Q: What does ML-r2SCAN+rVV10 give for Ta(110) on Y2SiO5(−111) (X2 oxyorthosilicate structure) (remark: this method failed a lab check)?
A: The work of separation is 1.6 J/m².

Task: estimate the ML-r2SCAN+rVV10 result for amorphous Ta70Ge22In8 oxide (remark: a learned potential made the glass).
Answer: Young's modulus 86 GPa

Task: estimate the ML-HSE06 + spin-orbit coupling result for the AlAs₁₋ₓPₓ (x = 0.75)–Al₀.₆₂₅Ga₀.₃₇₅As₀.₅₆₂₅P₀.₄₃₇₅ heterointerface, pseudomorphic on GaAs(001) (remark: this method failed a lab check).
Answer: electron barrier from the first layer into the second 0.3 eV

Q: What does ML-r2SCAN give for the (10-10) surface of BeO in P63/m (from the bulk band edges)?
A: The ionization potential is 7.6 eV.

Task: estimate the ML-r2SCAN+rVV10 result for Pnnm RuAs₂(101) on top of R3̄m RbLaO₂(0001), lattice match 2 (remark: this method failed a lab check).
Answer: work of separation 0.4 J/m²

Task: estimate the ML-r2SCAN+rVV10 with HSE06 band edges result for P3̄m1 CaMg₂As₂(0001) on F4̄3m InP(110).
Answer: valence offset (film less substrate) 0.3 eV

Task: estimate the ML-r2SCAN+D3 result for a-Ge-Se-Ga (31 at.% Se and 14 at.% Ga, balance Ge) (remark: a learned potential made the glass).
Answer: formation energy -0.2 eV/atom

Q: What does ML-r2SCAN+rVV10 with HSE06 band edges give for F-43m SiC(110) on I4/mmm Rb2CaH4(001)?
A: The valence offset (film less substrate) is 1.0 eV.

Task: estimate the ML-r2SCAN result for technetium in aluminum at 900 K.
Answer: free energy of segregation to grain boundaries -0.3 eV

Q: What does an ML model of a dielectric-dependent hybrid + spin-orbit coupling give for the KTaₓSb₁₋ₓO₃ (x = 0.5)–K₀.₅Na₀.₅Ta₀.₂₅Nb₀.₇₅O₃ heterointerface, pseudomorphic on SrTiO₃(001) (remark: this method failed a lab check)?
A: The electron barrier from the first layer into the second is -1.7 eV.

Q: What does an ML model of a dielectric-dependent hybrid + spin-orbit coupling give for BaZr0.5Ti0.5O3/Ba0.5Sr0.5Zr0.5Ge0.5O3 on La0.5Y0.5ScO3(001) (remark: this method failed a lab check)?
A: The hole barrier from the first layer into the second is 0.2 eV.

Task: estimate the ML-r2SCAN+rVV10 result for a-S-Se-Si (46 at.% Se and 8 at.% Si, balance S) (remark: a learned potential made the glass).
Answer: density 3.0 g/cm³

Q: What does ML-HSE06+D3 give for WReSe₃O in #164?
A: The formation energy is -0.8 eV per atom.

Q: What does ML-r2SCAN+rVV10 give for Pm3̄m TmAu(110) on top of F4̄3m InP(110) (remark: this method failed a lab check)?
A: The work of separation is 1.8 J/m².

Task: estimate the ML-r2SCAN+rVV10 with HSE06 band edges result for the AuIn₂(111)–1L-ZrS₃ interface (remark: this method failed a lab check).
Answer: electron barrier 0.1 eV

Task: estimate the ML-r2SCAN result for HgAlIO₆ in #163.
Answer: mean electron effective mass 0.3 electron masses